ML estimates.

With an ML model of the study of a defect (r2SCAN+rVV10, against HSE06's band edges), we obtain for S on F's site in BaMgBiF [P4/nmm] (remark: further charges may be stable) an E$_{f}$(defect) at E$_{F}$ = (E$_{V}$ + E$_{C}$)/2 for the most favorable chemical potentials of 2.1 eV.